Values estimated by a neural network for known or invented materials (not first-principles results).

When Sb3Sr on amorphous HfO2 is calculated with ML-r²SCAN (remark: a learned potential made the glass), the W_sep (unrelaxed) is 1.36 J/m².

When MoGaInO₆ in No. 102 is calculated with ML-r²SCAN, the optical permittivity ε_opt is 5.77.

When Na₃₀H₃₂Cl₂Fe₂N₆O₂S₂ in No. 12 is calculated with ML-r²SCAN+rVV10, the bulk modulus B is 25.4 GPa.

We ran ML-r²SCAN on BeSrRb₂H₆ in No. 4 and found that its high-frequency dielectric constant ε_∞ (r2SCAN) is 2.86.